Te2As2Pb2AuO7 (P1) was studied in ML-r2SCAN+SOC, where its r²SCAN energy gap with spin-orbit interaction equals 1.2 eV.
Sr3Co2O6 (R-3c) was studied in ML-r2SCAN+U, where its log-log slope of magnetic moment versus volume equals 0.2.
Within ML-r2SCAN with HSE06 band edges, the ZrCr2/Si (111) metal-semiconductor junction (remark: this method failed a lab check) is found to have an EF − Ev at the interface of 0.8 eV.
Y2UPuO8 (Pmmm) was studied in ML-r2SCAN+rVV10, where its energy separation between the two lowest conduction bands equals 0.2 eV.
Within ML-r²SCAN, Mn9FeCo2B6 (P-6m2) is found to have a cohesive energy of the solid of 4.7 eV per atom.
Within ML-r2SCAN+rVV10, La9Sc2Te10 (C2/m) is found to have a total solar absorptance of an opaque surface of 52 %.
Within ML-r²SCAN, Te10H10N2O (P1) is found to have a r²SCAN energy gap without spin-orbit interaction of 0.7 eV.
In4Pb4Rh3 (C2/c) was studied in ML-r2SCAN+rVV10, where its product of resistivity and electron mean free path along the most favourable axis equals 19 ×10⁻¹⁶ Ω m².
Mg7NiAg28Pd12 (Cmmm) was studied in ML-r²SCAN, where its formation energy with SOC equals -0.2 eV per atom.
Within ML-r²SCAN, La3FeSe (Pm-3m) is found to have a Fermi-level DOS including spin-orbit effects of 0.7 per eV per atom.
Cu2Hg2SnS5 (P-1) was studied in ML-r2SCAN+U+rVV10, where its estimated smallest direct gap equals 0.2 eV.
Sc3TcGa2 (Cmmm) was studied in ML-r²SCAN, where its volume-normalized absorption cross section of a small nanosphere in water (700–1350 nm) equals 4.9 μm²/μm³.
PrOCl (P4/nmm) was studied in ML-r2SCAN+rVV10 and r2SCAN, where its hole polaron coupling constant (Froehlich alpha) equals 5.
Within ML-r2SCAN with HSE06 band edges, an Al_B center in B2AlN3 (Imm2) (in the growth that favours it most) (remark: further charges may be stable) is found to have a formation energy in the 0 charge state with the Fermi level at the valence band maximum of 1.0 eV.
Within ML-r2SCAN+rVV10, a film of Pt3Ge2 (001) on LaOCl (001) is found to have a dipole potential step across the interface of 0.3 eV.
Al14MoPt (P4/mmm) was studied in ML-r²SCAN, where its imaginary part of the interband dielectric function at 1.25 eV equals 58.